{"formula": "amorphous Si86Ti8Al6 oxide", "xc": "an ML model of a learned potential", "ρ [g/cm3]": 2.21}
{"formula": "glassy Sn0.5Mg0.22W0.14La0.14Ox", "xc": "ML-r2SCAN+rVV10", "remark": "a learned potential made the glass", "Young's modulus [GPa]": 103}
{"formula": "Fm-3m Ni(100) on P-43n Ag3PO4(110)", "xc": "ML-r2SCAN+rVV10", "remark": "this method failed a lab check", "work of separation [J m⁻²]": 2.16}
{"formula": "cubic SrSe(100) on top of tetragonal CuGaS2(101)", "xc": "ML-r2SCAN+rVV10", "remark": "this method failed a lab check", "work of separation [J m⁻²]": 0.49}
{"formula": "rhombohedral RbErO2(0001)/tetragonal CaCrO4(100) heterostructure", "xc": "ML-r2SCAN+rVV10 with HSE06 band edges", "remark": "4f levels left out", "E_v(RbErO2) - E_v(CaCrO4) [eV]": 2.63}
{"formula": "glassy Si-Y-O-N (cation ratio Si:Y = 73:27, N/(N+O) = 0.37)", "xc": "ML-r2SCAN+rVV10", "remark": "a learned potential made the glass", "Young's modulus [GPa]": 124}
{"formula": "Zn2In5SiP8S9", "sg": "P-1", "case": "vanadium replacing Zn", "xc": "ML-r2SCAN+rVV10 with HSE06 band edges", "remark": "further charges may be stable", "(0/1−) thermodynamic transition level above the valence band edge [eV]": 1.39}
{"formula": "CaRuIn", "sg": "F-43m", "xc": "ML-DFT (r2SCAN)", "formation enthalpy [eV/atom]": -0.02}
{"formula": "magnesium in aluminum at 900 K", "xc": "ML-DFT (r2SCAN)", "grain boundary segregation free energy [eV]": -0.31}
{"formula": "AlV27BiTe25", "sg": "Pbcn", "case": "Bi–Te antisite pair, charge: 0", "xc": "ML-r2SCAN+rVV10", "antisite pair formation energy (nearby sites) [eV]": 0.37}
{"formula": "CaAg2RuF8", "sg": "P2/m", "xc": "ML-DFT (r2SCAN)", "static dielectric constant": 7.7}
{"formula": "glassy Si0.488N0.512:H (14 at.% H, density 2.407 g/cm³)", "xc": "ML-DFT (r2SCAN)", "remark": "a learned potential made the glass", "dielectric constant κ (static)": 7.50}